In place of calculations or measurements, all entries below give a machine-learned model's estimate of what the named method would yield. Some random noise has been added.

For a vacancy of Al next to interstitial Pt in rhombohedral LaAlO3 (R-3c), we find the estimated HSE06 E<sub>bind</sub> (energy cost of separating the pair) for neutral pair from neutral constituents to be about 8.8 eV.
Q: What is the estimated HSE06 Eb for neutral defects (positive if bound) for the complex formed by an O vacancy and vanadium in an interstitial position in tetragonal SrTiO3 (I4/mcm, no. 140)? A: 1.0 eV.
In estimated r2SCAN, the segregation energy (best interface site versus semiconductor bulk, negative values favour pile-up) associated with an interstitial carbon atom where Pt₂Ga₃ meets Si(111) (remark: an idealized interface) is -1.3 eV.
Using estimated r2SCAN, we find that the segregation energy per atom (most stable interface position minus a position inside the semiconductor) for gallium substituting for Si at the junction of HfGe and Si(110) (remark: an idealized interface) is -1.0 eV.
The estimated r2SCAN value of the interface segregation energy (referenced to the dopant inside the semiconductor, negative if the best interface site attracts it) for phosphorus on the Si sublattice sitting between the Mo₃Ge film and the Si(111) surface (remark: an idealized interface) is -0.6 eV.
Entry for a nearest-neighbor Pt_{Ga}–Ti_{Ga} pair in CuAu-I ordered In₀.₅Ga₀.₅As (ordered alloy): estimated HSE06 pair binding energy for neutral pair from neutral constituents (positive means attraction) = 0.5 eV.
